Note: every value here is a machine-learned estimate of the named method's result; none was calculated or measured. Some random noise has been added.

If ML-estimated HSE06 is used for the nearest-neighbour pair of a vacancy left by a missing Al atom and the Pd-on-Al substitution in wurtzite AlN, the resulting pair binding strength (energy by which the neutral pair lies below its separate neutral constituents) is 1.0 eV.
The value we adopt for the ML-estimated HSE06 binding energy (cost of moving the two defects far apart, all species neutral) of interstitial Al and a single Hf interstitial on neighbouring sites in CeO2 is 0.5 eV.
Modelling a single Cl interstitial and one Na atom in an interstitial position on neighbouring sites in bixbyite Sc2O3 with ML-estimated HSE06, one finds that the binding energy (neutral pair relative to its separate neutral parts, positive if bound) is about 4.20 eV.
The binding energy (cost of moving the two defects far apart, all species neutral) for an extra Hf atom between lattice sites immediately neighbouring Co at a site normally held by Si in SiC (P63mc), according to ML-estimated HSE06, is 6.5 eV.
Modelling the H_O substitutional defect in the first coordination shell of interstitial Hf in GeO2 (P3121) with ML-estimated HSE06, one finds that the defect binding energy (pair and separate parts all uncharged, positive means bound) is 1.4 eV.
The defect binding energy (pair and separate parts all uncharged, positive means bound) that ML-estimated HSE06 assigns to the first-neighbour pair formed by one Zn atom in an interstitial position and the Li_Cu substitutional defect in Cu2O is about 1.3 eV.
The ML-estimated HSE06 data give the neutral-pair binding energy for a pair of adjacent defects in tetragonal SrTiO3 comprising substitutional Cd on the Ti site and a vacancy on the Sr sublattice as -0.5 eV.
ML-estimated HSE06 predicts the defect binding energy (pair and separate parts all uncharged, positive means bound) for a complex of the F_Se substitutional defect and Nb substituting for Mo at nearest-neighbour separation in monolayer MoSe2 to be 2.01 eV.
For reference, the ML-estimated HSE06 binding energy (neutral pair relative to its separate neutral parts, positive if bound) for the nearest-neighbour configuration of the Cr interstitial and Te on the N sublattice in β-Si3N4 is -0.3 eV.
The short answer is that the ML-estimated HSE06 pair binding energy for a pair of adjacent defects in zinc-blende ZnTe comprising substitutional Li on the Zn site and Mg at a site normally held by Zn (remark: all defects neutral) is 0.9 eV.
Here the neutral-pair binding energy (positive when the pair is more stable than its separate neutral parts) for a vacant Be site and an interstitial H atom side by side in BeO is given by ML-estimated HSE06 as about 7.8 eV.
